# Predictions of a model fitted to DFT for known or invented materials (not first-principles results)

ML-HSE06 predicts that Co$_{3}$(AsO$_{4}$)$_{2}$ (cobalt arsenate) [I$\bar{4}$] has an optical permittivity ε$_{opt}$ of 3.45.
ML-HSE06 gives Bi$_{3}$InSe$_{6}$ [P2$_{1}$/m] an optical permittivity ε$_{opt}$ of 12.4.
ML-HSE06 predicts that Zn$_{4}$Se$_{3}$S [I$\bar{4}$2m] has an optical permittivity ε$_{opt}$ of 5.85.
ML-HSE06 gives Lu2TeS2 [R-3m] an optical permittivity ε$_{opt}$ of 6.30.
ML-r2SCAN predicts that Ba$_{4}$Ca$_{4}$Co$_{7}$SnO$_{16}$ [P$\bar{1}$] has a r2SCAN electronic dielectric constant of 4.90.
ML-HSE06 gives YCa$_{2}$Cr$_{3}$S$_{8}$ [R$\bar{3}$m] an optical permittivity ε$_{opt}$ of 5.81.
ML-r2SCAN and HSE06 gives Sr$_{3}$Cu$_{3}$(PO$_{4}$)$_{4}$ [P2$_{1}$/c] an optical permittivity ε$_{opt}$ of 2.90.
ML-HSE06 predicts that SrCaMgSbAs [Cmc2$_{1}$] has an optical permittivity ε$_{opt}$ of 8.2.